According to ML-r²SCAN, CsGaSe3 (space group P21/c) has a m<sub>e</sub>* of 1.59 m_e.
At the ML-r²SCAN+rVV10 level, N6H8Li2O4 (space group P21/m) shows a m<sub>e</sub>* of 3.2 m_e.